Provenance: each value below was estimated by a machine-learned model emulating the named method, and none was calculated or measured. Some random noise has been added.

For a cluster of two Al substituted next to a vacancy in diamond-cubic Ge (No. 227) after capturing the C_i defect, ML-estimated HSE06 gives the incremental binding energy (separate cluster and interstitial minus the combined complex, all neutral) as 5.4 eV.
When the BiNV cluster in silicon-I is treated with ML-estimated HSE06, the overall cluster binding energy (all species neutral, positive when more stable than the fully separated parts) is about 4.72 eV.
For a system consisting of one Cr atom in an interstitial position bound to a vacancy decorated with one Mg on adjacent substitutional sites in Si-I, the ML-estimated HSE06 attachment energy (one extra neutral interstitial joining a neutral cluster, positive if bound) is about 2.3 eV.
The predicted pairing energy (neutral defects, > 0 is attractive) for S at an interstitial site adjacent to Ta at an interstitial site in zinc-blende Si0.5Ge0.5 (No. 216, chemically ordered alloy), using ML-estimated HSE06, is about 0.92 eV.
In ML-estimated HSE06, the binding energy Eb (neutral pair from neutral constituents, positive means attraction) associated with the Bi-Li pair (Bi(Ge)–Liᵢ) in diamond-cubic Ge (Fd-3m, cubic) is about 0.51 eV.
[ML-estimated HSE06] The binding energy of the complex (energy released on pairing) for neutral pair from neutral constituents for Co on Ge's site next to La on Si's site in zinc-blende SiGe (F-43m, an ordered alloy) is 1.26 eV.
For reference, the ML-estimated HSE06 E_bind (isolated defects minus complex) for neutral pair from neutral constituents for Ca on Ge's site next to Hf on Ge's site in zinc-blende SiGe (F-43m, an ordered alloy) is about 1.0 eV.
For reference, the ML-estimated HSE06 pairing energy (> 0 is attractive) for neutral defects for a nearest-neighbor $\mathrm{Se_{Ge}}$–$\mathrm{Nb_{Ge}}$ pair in zincblende Si$_{0.5}$Ge$_{0.5}$ (F$\bar{4}$3m, chemically ordered alloy) is 0.68 eV.
When a nearest-neighbor H_i–Ru_Si pair in zincblende SiGe (F-43m, ordered alloy structure) is treated with ML-estimated HSE06, the binding energy E_b (neutral pair from neutral constituents, isolated defects minus complex) is 1.9 eV.
The interstitial trapping energy (energy before capture minus energy after, neutral charge states throughout) obtained with ML-estimated HSE06 for B at an interstitial site trapped by a vacant site bordered by one In in substitutional positions in diamond-cubic Ge (#227) is 4.7 eV.
Going by ML-estimated HSE06, the overall binding energy for a monovacancy with two Zn and two N substituted in its first shell in Ge (remark: all defects neutral) should be 5.1 eV.
In the ML-estimated HSE06 description of Re on Si's site next to interstitial Ru in diamond cubic Si (Fd-3m), the binding energy (positive if they attract) (between neutral defects) is 1.75 eV.
For a dopant-vacancy complex of composition P2V in diamond cubic Si (Fd-3m) after capturing a single H interstitial, the attachment energy (one extra neutral interstitial joining a neutral cluster, positive if bound) expected from ML-estimated HSE06 is 2.43 eV.
